Rough figures, taken from calculations and perturbed at random.

Our approximate r²SCAN estimate of the energy of segregation from the silicon interior to the interface for Cu_i at the Si0.5Ge0.5/Si(111) heterointerface (0.65×10¹⁴ atoms/cm²) (remark: another sort of site lies lower; the alloy is an ordered stand-in) is about 0.0 eV.
The approximate r²SCAN functional places the interfacial segregation energy relative to bulk GaAs for Se in place of As or P at the interface of In0.5Ga0.5P on GaAs(001) (1.56×10¹⁴ per cm²) at about -0.19 eV.
Result for interstitial H at the In0.5Al0.5As/In0.5Ga0.5As(001) interface (1.44×10¹⁴ atoms/cm²), approximate r²SCAN level, interfacial segregation energy relative to bulk In0.5Al0.5As: about -0.17 eV.
For Li as an interstitial at the interface of Si0.75Ge0.25 on Si(001) (0.84×10¹⁴ per cm²) (remark: the alloy is an ordered stand-in), the energy of segregation from the silicon interior to the interface expected from approximate r²SCAN is about -0.13 eV.
Result for interstitial Cl at the In0.5Ga0.5As/InP(001) interface (1.43×10¹⁴ atoms/cm²) (remark: a nearly equal site gives another shift), approximate r²SCAN level, interfacial segregation energy relative to bulk In0.5Ga0.5As: 0.2 eV.
If you need the interfacial segregation energy relative to bulk In0.25Ga0.75N for Cd in place of Ga or In at the interface of In0.25Ga0.75N on GaN(0001) (2.85×10¹⁴ per cm²) (remark: a nearly equal site gives another shift), approximate HSE06 gives about 0.04 eV.
The value we adopt for the approximate r²SCAN interfacial segregation energy relative to bulk Si0.25Ge0.75 of Li_i at the Ge/Si0.25Ge0.75(001) heterointerface (0.79×10¹⁴ atoms/cm²) (remark: the alloy is an ordered stand-in) is 0.13 eV.
What does approximate r²SCAN give for the energy of segregation from the silicon interior to the interface of substitutional P on Ge or Si sites at the Si0.5Ge0.5/Si(111) interface (0.65×10¹⁴ atoms/cm²) (remark: the alloy is an ordered stand-in)? about 0.0 eV.
We report the approximate r²SCAN interfacial segregation energy relative to bulk In0.25Ga0.75As for substitutional Te on the As site at the In0.25Ga0.75As/GaAs(001) interface (1.56×10¹⁴ atoms/cm²) as 0.0 eV.
Using approximate HSE06, we find that the interfacial segregation energy relative to bulk In0.5Ga0.5As for interstitial Cl at the In0.5Ga0.5As/InP(001) interface (1.43×10¹⁴ atoms/cm²) (remark: a nearly equal site gives another shift) is about 0.15 eV.
If approximate r²SCAN is used for Sb substituting for Ge or Si at the interface of Ge grown on Si0.25Ge0.75(001) (0.79×10¹⁴ atoms/cm²) (remark: the alloy is an ordered stand-in), the resulting energy of segregation from the germanium interior to the interface is about 0.02 eV.
